Estimated by a model fitted to DFT

{"compound": "wurtzite AlN", "system": "complex of Zn on the Al site and interstitial Cr", "method": "estimated HSE06", "remark": "shallow levels aren't counted", "ε(+1/0) referenced to the valence band edge [eV]": 2.61}
{"compound": "HfSiO4", "space_group": "I41/amd", "system": "Be on Hf's site next to In on Hf's site", "method": "estimated HSE06", "remark": "shallow levels aren't counted", "ε(0/-1) referenced to the valence band edge [eV]": 0.9}
{"compound": "ZrSiO4", "space_group": "I41/amd", "system": "vanadium migration by the interstitial mechanism, zircon-type, charge +2", "method": "estimated r2SCAN", "migration barrier [eV]": 0.94}
{"compound": "β-Si3N4", "system": "complex of In in place of one Si atom and Mg substituting for Si", "method": "ML-predicted HSE06", "remark": "shallow levels aren't counted", "0/-1 charge-state transition energy above the VBM [eV]": 0.68}
{"compound": "wurtzite GaN", "space_group": "P63mc", "system": "interstitial F next to interstitial O", "method": "ML-predicted HSE06", "energy lowering upon pairing, F_i(-1) + O_i(0) → F_i–O_i(-1) [eV]": 0.9}
{"compound": "Si", "space_group": "Fd-3m", "system": "interstitial W atoms with charge +2, diamond-cubic", "method": "surrogate r2SCAN", "migration barrier [eV]": 1.74}
{"compound": "HfZrO4", "space_group": "Pc", "system": "In_Zr-Sc_Hf complex, an ordered alloy", "method": "surrogate HSE06", "remark": "shallow levels aren't counted", "ε(0/-2) referenced to the valence band edge [eV]": 1.16}
{"compound": "4H-SiC", "space_group": "P63mc", "system": "single Al atom replacing C next to an interstitial Na atom", "method": "ML-predicted HSE06", "remark": "shallow levels aren't counted", "(+1/0) level measured from the valence band maximum [eV]": 0.98}
{"compound": "rutile SnO2", "system": "nearest-neighbour pair of the B-on-Sn substitution and Mg substituting for Sn", "method": "ML-estimated HSE06", "binding energy when E_F lies at mid-gap [eV]": 0.48}
{"compound": "BN", "space_group": "F-43m", "system": "N interstitial beside Cl replacing a N atom", "method": "ML-predicted HSE06", "stabilization energy of the pair in Cl_N(+2) + N_i(-1) → Cl_N–N_i(+1) [eV]": 2.92}
{"compound": "GeO2", "system": "+3 state of B on interstitial sites, rutile", "method": "surrogate r2SCAN", "migration barrier [eV]": 1.04}
{"compound": "Ge", "space_group": "Fd-3m", "system": "Ge-site Ta with an adjacent Ge vacancy [+2], diamond-cubic", "method": "ML-predicted r2SCAN", "migration barrier [eV]": 1.77}